Estimates, from a fitted model

For each compound: ML-estimated characteristic Debye temperature [K]; ML-estimated atomic volume [Å³]; ML-estimated formation enthalpy [eV/atom]
Nb0.96Ta0.04 | 270 18.08 -0.04
C8H2Co3O10 | 320 14.41 -0.9
CaCrWO6 | 410 12.22 -2.5
MoV2 | 400 14.34 -0.10
Sr2Mn2CuAs2Te2 | 210 24.7 -0.9
Lu0.86Sc0.14MnSi | 350 17.43 -0.63
K0.95Ti0.25Ni1.61Se2 | 200 21.2 -0.77
Tm0.95Gd0.05 | 190 30.2 -0.09
Cu3Rh4 | 380 13.06 0.02
HoPRh (space group P-62m) | 270 17.04 -1.3
V0.07Ta0.93 (space group Im-3m) | 260 17.77 -0.02
Sr4SnAs4 | 240 29.6 -1.1
CeMn2Sb2 | 220 25.2 -0.62
Sc8Ga16Sn30 | 240 23.0 -0.30
Zn4C | 310 14.02 0.14
Li2SiPd3 | 270 13.48 -0.64
Ba2Ag(PO4)2 | 300 16.27 -2.7
Zn3SeS2 | 310 20.7 -1.0
AlPdP | 370 15.41 -0.71
PrMnB4 | 690 10.54 -0.56
SrNi2As1.96P0.04 | 240 18.26 -0.70
Hf2P0.95As0.05C | 440 15.02 -1.3
CaLaNiO4 | 430 12.43 -2.7
Sr2GdIrO6 | 380 13.91 -2.6
PrBPd2.85Rh0.15 | 250 15.02 -0.66
LaYSn (space group P-62m) | 230 31.1 -0.76
FeSi3Rh6 | 350 13.19 -0.71
La3Pd4Ga4 | 210 20.8 -0.8
Ag4Sn3Si4 | 240 20.7 0.08
Si12SnPt4 | 320 16.69 -0.26
ErMgB | 370 18.09 -0.39
Cs4Ge23 | 240 24.7 -0.10